Estimated by a model fitted to DFT

Calculations on Al on W's site next to a vacancy of S in 2H-WS2 [P63/mmc] with surrogate HSE06 (remark: shallow levels aren't counted) yield a triple acceptor level (2-/3-) above E_v of 1.09 eV.
Calculations on a pair made of Al at the In position and Al at the Ga position in monoclinic IGZO (InGaZnO4) [P2/m] (an ordered alloy) with ML-HSE06 (remark: shallow levels aren't counted) yield a donor level (+/0) above E_v of 0.09 eV.
Calculations on a pair made of interstitial Be and a vacancy on the Ga sublattice in gallium nitride (GaN) with estimated HSE06 (remark: shallow levels aren't counted) yield a double donor level (2+/+) above E_v of 0.02 eV.
With estimated HSE06, we obtain for a pair made of N at the O position and Cd at the Sn position in cassiterite (tin dioxide) (remark: shallow levels aren't counted) a transition level (+/2-) above E_v of 1.94 eV.
With estimated HSE06, we obtain for a pair made of interstitial Cr and Y at the Mo position in 2H-molybdenum disulfide (remark: shallow levels aren't counted) an acceptor level (0/-) above E_v of 1.33 eV.
Calculations on a pair made of interstitial Fe and Nb at the Sc position in C-type scandium oxide with estimated HSE06 (remark: shallow levels aren't counted) yield a transition level (4+/3+) above E_v of 2.01 eV.
With ML-HSE06, we obtain for a pair made of Sn at the Al position and Li at the Al position in aluminum nitride (AlN) (remark: shallow levels aren't counted) a transition level (-/3-) above E_v of 5.41 eV.
With ML-estimated HSE06, we obtain for a pair made of Ti at the Ga position and La at the Ga position in beta-gallium oxide (remark: shallow levels aren't counted) a double donor level (2+/+) above E_v of 0.3 eV.
Calculations on a pair made of Y at the Zr position and Mg at the Zr position in monoclinic zirconia with ML-predicted HSE06 (remark: shallow levels aren't counted) yield an acceptor level (0/-) above E_v of 0.99 eV.
Calculations on a pair made of interstitial Li and a substitutional S impurity in cubic diamond (carbon) with surrogate HSE06 (remark: shallow levels aren't counted) yield an acceptor level (0/-) above E_v of 4.69 eV.
Calculations on a pair made of a native Al interstitial and F at the As position in aluminum arsenide (AlAs) with estimated HSE06 (remark: shallow levels aren't counted) yield a transition level (+/-) above E_v of 1.81 eV.
With ML-predicted HSE06, we obtain for a pair made of interstitial Cl and P at the O position in zircon-type ZrSiO4 (remark: shallow levels aren't counted) an acceptor level (0/-) above E_v of 4.4 eV.
Calculations on a pair made of a native O interstitial and Cd at the Si position in quartz (silica) [P3221] with estimated HSE06 (remark: shallow levels aren't counted) yield a double acceptor level (-/2-) above E_v of 4.36 eV.
Calculations on a pair made of P at the Cd position and As at the Te position in cadmium telluride (CdTe) with estimated HSE06 (remark: shallow levels aren't counted) yield a transition level (2+/0) above E_v of 0.14 eV.
Calculations on a pair made of Ti at the In position and Be at the In position in bixbyite indium oxide [Ia-3] with estimated HSE06 (remark: shallow levels aren't counted) yield a double donor level (2+/+) above E_v of 0.64 eV.
With surrogate HSE06, we obtain for Mo on La's site next to Si on La's site in hexagonal La2O3 [P-3m1] (remark: shallow levels aren't counted) an acceptor level (0/-) above E_v of 4.57 eV.